Predictions of a model fitted to DFT for real and hypothetical materials (not first-principles results):

At the ML-r²SCAN level, LiAcIn2F10 [I41/a] shows an effective hole mass of 14.6 m₀. At the ML-r2SCAN+rVV10 level, a-(CaO)0.61(TiO2)0.39 (remark: a learned potential made the glass) shows a Young's modulus (Y) of 82 GPa.